Surrogate-model predictions for known or invented materials

NaSbBr₄ in C2/c by ML-r2SCAN meta-GGA => electronic permittivity by r2SCAN 4.02
V₂MgO₆ in P-1 by ML-PBEsol+U => electronic permittivity 4.68
UPbSr₂S₆ in C2/m by ML-r2SCAN meta-GGA => electronic permittivity by r2SCAN 7.28
Ni₂BiPO₆ in Pnma by ML-r2SCAN meta-GGA => electronic permittivity 4.56
Bi₂Nb₂CaO₉ in Fmm2 by ML-r2SCAN meta-GGA => electronic permittivity by r2SCAN 5.45
InBa₂CuSe₄ in Cm by ML-r2SCAN meta-GGA => electronic permittivity by r2SCAN 6.81
BaSc₂Mo₄O₁₂ in P-1 by ML-r²SCANh => electronic permittivity 5.43
RuMgF₆ in Pmm2 by ML-r²SCAN and HSE06 => electronic permittivity 2.38
WGdBa₃O₅F₅ in Cc by ML-r2SCAN meta-GGA => electronic permittivity by r2SCAN 3.26
Nb2O5 in I-4 by ML-r2SCAN meta-GGA => electronic permittivity by r2SCAN 5.37
TiBa₂O₄ in Pnma by ML-r2SCAN meta-GGA => electronic permittivity 3.63
Sr₂Ca₂TeOs₂O₁₂ in P4/mnc by ML-r2SCAN meta-GGA => electronic permittivity 6.33
PrY2Si6N11 in P4bm by ML-r2SCAN meta-GGA => electronic permittivity by r2SCAN 4.90
Nb₄BiLiO₁₂ in I4/mmm by ML-r2SCAN meta-GGA => electronic permittivity by r2SCAN 6.02
Sb2Te5 in C2/m by ML-r²SCAN and r²SCAN+rVV10 => electronic permittivity 17.5
RbPt2Se3 in R-3m by ML-r²SCAN and r²SCAN+rVV10 => electronic permittivity 8.7